Learned estimates of DFT results for possibly hypothetical materials (not simulated directly):

[ML-r2SCAN with HSE06's shift] amorphous Te62Zr27Nb11 oxide (remark: a learned potential made the glass; this method failed a lab check): estimated Tauc optical gap = 3.72 eV
[ML-r2SCAN+U] Cd₃Mg₂Ca₃F₁₆ [C222], at 300 kelvin: isotopically pure κph = 2.95 W/m·K
[ML-r2SCAN meta-GGA] Rb6Be8O11 [P-1], (10-1) surface: ionisation energy = 2.85 eV
[ML-r2SCAN meta-GGA] NiCuSr₈S₁₀ [P1̄], temperature: 300: direction-averaged phonon thermal conductivity of the isotopically pure crystal at 300 K from the Boltzmann transport equation with r2SCAN = 1.85 W/m·K
[ML-r2SCAN with hybrid band edges] amorphous Ge2Eu2O7 on GaN (remark: a learned potential made the glass; this method failed a lab check): electron barrier from the semiconductor into the insulator = 1.46 eV
[ML-r2SCAN with HSE06's shift] non-crystalline AlLaOxNy (Al:La = 59:41, O:N = 83:17) (remark: a learned potential made the glass; this method failed a lab check): estimated Tauc optical gap = 4.35 eV
[ML-r2SCAN+rVV10 with HSE06 band edges] P213 FeSi(100) on I-42m Zr3SnO8(101): hole barrier from the film into the substrate = 3.04 eV
[ML-r2SCAN meta-GGA] amorphous La₂O₃–Al₂O₃–HfO₂ (31 mol% La₂O₃, 27.8 mol% Al₂O₃, 41.3 mol% HfO₂) (remark: a learned potential made the glass): DC dielectric constant = 18.0
[ML-r2SCAN on a learned potential's paths] NiP₄ [P2₁/c], migration of the nickel interstitial, ion charge: 2, path: the easiest: barrier height for migration = 0.97 eV
[ML-r2SCAN+rVV10] GaNaSb₂ [Imm2]: effective mass of electrons = 0.221 m₀
[ML-DD-RSH-CAM] Cu₂SiSe₃ [Cc], substitutional magnesium on the copper site (remark: further charges may be stable): (1+/0) donor level above the valence band = 1.73 eV
[ML-r2SCAN meta-GGA] Ga2Sn4S11 [P-1]: optical dielectric constant calculated with r2SCAN = 6.02
[ML-r2SCAN+U] Ta3NbTl3InO16 [C2]: estimated band gap = 1.71 eV
[ML-r2SCAN meta-GGA] Ni₄Ga₂Mg₃ [P6̄2c], (0001)-oriented surface: surface energy σ = 1.30 J/m2
[ML-HSE06 with spin-orbit coupling where it matters, over all directions] Cd₂RbCsSb₂ [P3̄m1]: effective mass of electrons = 0.084 m₀
[ML-r2SCAN+rVV10] InSbPd₂Se₅ [R3̄m]: modulus of rigidity (G) = 18.1 GPa